Machine-learning estimates, not calculations

According to ML-HSE06, the Te_O-Ti_Zn pair in wurtzite ZnO (remark: shallow levels aren't counted) has a ε(+2/+1) referenced to the valence band edge of 2.25 eV.

According to ML-predicted HSE06, a single Si atom replacing La directly beside a single Ca atom replacing La in hexagonal La2O3 in P-3m1 (remark: shallow levels aren't counted) has a +2/+1 ionization level above the VBM of 0.64 eV.

According to ML-predicted HSE06, an interstitial Ni atom paired with a single H interstitial at nearest-neighbour distance in alpha-GaN (remark: shallow levels aren't counted) has a +3/+2 level, VBM-referenced of 0.28 eV.

According to surrogate HSE06, substitutional rhenium on the cadmium sublattice paired with a chromium interstitial in zinc-blende CdTe in F-43m (remark: shallow levels aren't counted) has a ε(+2/+1) above the valence band maximum of 0.5 eV.